Surrogate-model predictions

According to ML-HSE06, the first-neighbour pair formed by the Sc_La substitutional defect and a single Mo atom replacing La in hexagonal La2O3 (remark: shallow levels aren't counted) has a ε(-3/-4) − E_V of 5.19 eV. According to surrogate HSE06, an extra, interstitial H atom paired with an extra, interstitial N atom in polar orthorhombic HfO2 (space group Pca21) (remark: shallow levels aren't counted) has a +2/0 ionization level above the VBM of 2.27 eV. According to ML-predicted HSE06, the nearest-neighbour pair of one O atom in place of a host C atom and N at a site normally held by C in diamond (remark: shallow levels aren't counted) has a (+1/0) level measured from the valence band maximum of 2.21 eV. At the ML-HSE06 level, the Nb_Si-S_O complex in quartz (SiO2) (space group P3221) (remark: shallow levels aren't counted) shows a transition level above valence band (+3/+2) of 0.34 eV. At the ML-HSE06 level, one Sn atom in place of a host Ga atom paired with interstitial Cr at nearest-neighbour distance in CuAu-type InGaAs2 (an ordered alloy) (remark: shallow levels aren't counted) shows a transition level above valence band (+2/+1) of 0.5 eV. According to ML-estimated HSE06, a vacant Se site and a single Mn interstitial side by side in zinc-blende ZnSe (space group F-43m) (remark: shallow levels aren't counted) has a ε(+3/+2) above the valence band maximum of 0.59 eV. According to surrogate HSE06, a missing molybdenum atom beside zinc in place of one molybdenum atom in bulk 2H-MoS2 (remark: shallow levels aren't counted) has a position of the -1/-2 level above the VBM of 0.72 eV. At the ML-HSE06 level, Re on Si's site next to interstitial Fe in 4H-SiC (space group P63mc) (remark: shallow levels aren't counted) shows a thermodynamic -1/-2 level above the valence band of 3.13 eV. According to ML-estimated HSE06, the first-neighbour pair formed by Ti at a site normally held by Ge and substitutional Hf on the Ge site in hexagonal GeO2 (remark: shallow levels aren't counted) has a thermodynamic charge transition level (+1/0) from the valence band of 0.59 eV. At the surrogate HSE06 level, Mo on Zr's site next to interstitial Cr in monoclinic ZrO2 (space group P21/c) (remark: shallow levels aren't counted) shows a thermodynamic 0/-1 level above the valence band of 4.35 eV. According to ML-estimated HSE06, a vacant Al site paired with one As atom in place of a host N atom at nearest-neighbour distance in wurtzite AlN (remark: shallow levels aren't counted) has a +4/+3 level relative to the VBM of 0.33 eV. According to ML-predicted HSE06, a complex of substitutional C on the Ge sublattice and a Sb_Ge substitution in diamond-cubic Ge (remark: shallow levels aren't counted) has a transition level for 0/-1 relative to the VBM of 0.67 eV. According to surrogate HSE06, a complex of one Ti atom in place of a host W atom and interstitial Se at nearest-neighbour separation in 2H-WSe2 (remark: shallow levels aren't counted) has a -1/-2 thermodynamic level (from VBM) of 0.71 eV. According to ML-estimated HSE06, the As_Cd-Ge_Cd pair in zinc-blende CdTe (space group F-43m) (remark: shallow levels aren't counted) has a transition level above valence band (+1/-1) of 1.19 eV. According to surrogate HSE06, a nearest-neighbor pair of an extra, interstitial nickel atom and lutetium at a magnesium site in periclase (MgO) (remark: shallow levels aren't counted) has a +1/0 thermodynamic level (from VBM) of 6.19 eV. At the ML-estimated HSE06 level, the nearest-neighbour pair of the Be-on-Si substitution and Re substituting for Si in HfSiO4 (space group I41/amd) (remark: shallow levels aren't counted) shows a location of ε(+3/+2) above the valence band edge of 0.43 eV. At the surrogate HSE06 level, a V_O vacancy paired with a Cl interstitial in orthorhombic Si2N2O (remark: shallow levels aren't counted) shows a -1/-3 charge-state transition energy above the VBM of 6.34 eV. At the surrogate HSE06 level, an extra Cu atom between lattice sites with the Au_Si substitutional defect as its nearest neighbour in silicon (remark: shallow levels aren't counted) shows a +1/0 level, VBM-referenced of 0.31 eV. At the ML-predicted HSE06 level, interstitial lithium beside sodium on the gallium site in wurtzite GaN (remark: shallow levels aren't counted) shows a E(+1/0) − E_VBM of 0.21 eV. According to ML-estimated HSE06, the 1NN complex of the Zn-on-Hf substitution with one Si atom in place of a host Hf atom in HfZrO4 (space group Pc) (an ordered alloy) (remark: shallow levels aren't counted) has a transition level above valence band (0/-1) of 1.27 eV. At the surrogate HSE06 level, a complex of one Na atom in place of a host Sn atom and one Cl atom in an interstitial position at nearest-neighbour separation in rutile SnO2 (space group P42/mnm) (remark: shallow levels aren't counted) shows a transition level for +2/+1 relative to the VBM of 0.07 eV. According to estimated HSE06, interstitial H next to interstitial vanadium (V, which isn't a vacancy) in alpha-SnO (space group P4/nmm) (remark: shallow levels aren't counted) has a transition level above valence band (+4/+2) of 0.14 eV. At the ML-HSE06 level, the Mo-on-Ti substitution immediately neighbouring the Mg-on-Ti substitution in rutile TiO2 (space group P42/mnm) (remark: shallow levels aren't counted) shows a 0/-1 thermodynamic level (from VBM) of 2.42 eV. According to ML-estimated HSE06, the Zr-on-Zn substitution as a nearest neighbour of a single W atom replacing In in crystalline InGaZnO4, with Ga and Zn ordered in rows (remark: shallow levels aren't counted) has a thermodynamic charge transition level (+4/+3) from the valence band of 2.04 eV. According to ML-HSE06, the As_Y substitutional defect as a nearest neighbour of Mg substituting for Y in C-type Y2O3 (remark: shallow levels aren't counted) has a +2/+1 ionization level above the VBM of 0.72 eV. At the ML-HSE06 level, the first-neighbour pair formed by the Mo-on-Al substitution and a single Sn atom replacing Al in α-Al2O3 (remark: shallow levels aren't counted) shows a +3/+2 level, VBM-referenced of 2.18 eV. At the estimated HSE06 level, Sn on Si's site next to interstitial H in β-Si3N4 (space group P63/m) (remark: shallow levels aren't counted) shows a ε(-1/-3) − E_V of 5.14 eV. At the ML-predicted HSE06 level, Ca on Zn's site next to S on O's site in wurtzite ZnO (remark: shallow levels aren't counted) shows a +3/+2 charge-state transition energy above the VBM of 0.06 eV. At the ML-predicted HSE06 level, a single N atom replacing P and W occupying one Ga site side by side in zinc-blende GaP (remark: shallow levels aren't counted) shows a transition level for +2/+1 relative to the VBM of 0.29 eV. At the estimated HSE06 level, Sr on the Ga sublattice and the Ca-on-Ga substitution side by side in zinc-blende GaSb (remark: shallow levels aren't counted) shows a ε(-1/-2) referenced to the valence band edge of 0.22 eV. At the ML-HSE06 level, a complex of an I_O substitution and a V_Cu vacancy in cuprite Cu2O (remark: shallow levels aren't counted) shows a transition level above valence band (+1/0) of 0.29 eV. According to surrogate HSE06, a complex of Y in place of one Zn atom and a C interstitial in zinc-blende ZnS (remark: shallow levels aren't counted) has a (+2/+1) level measured from the valence band maximum of 0.59 eV.